Surrogate-model predictions

NiAl(110)/YAlO3(001) stack; ML-estimated r2SCAN+rVV10 (remark: this method failed a lab check: a work of adhesion's change between two substrates); work of separation: 1.71 J/m²
Pt3Si(10-1) on an AlInP2(112) [zincblende (110)] substrate; ML-estimated r2SCAN+rVV10 (remark: this method failed a lab check: work of separation); work of separation: 2.2 J/m²